Neural-network predictions for real and hypothetical materials (not calculations):

## InAs0.9375Sb0.0625/In0.375Al0.625As0.125Sb0.875 interface, strained to InAs0.9375Sb0.0625 (110)
ML-HSE06+SOC results
remark: this method failed a lab check
Ec(second layer) - Ec(first layer): 1.32 eV

## Sc2Si2O7(110) (thortveitite type) with a Fe(110) overlayer
ML-r²SCAN+rVV10 with HSE06 band edges results
n-SBH: 1.82 eV

## Ba0.5Ca0.5Sn0.5Ti0.5O3/YLuO3 on Ba0.5Sr0.5HfO3(001)
an ML model of a dielectric-dependent hybrid+SOC results
remark: this method failed a lab check
Ec(second layer) - Ec(first layer): 2.29 eV

## ordered BaAl4.5In1.5AgSb7 (Pna21)
ML-DFT-r2SCAN results
electron band mass: 0.31 mₑ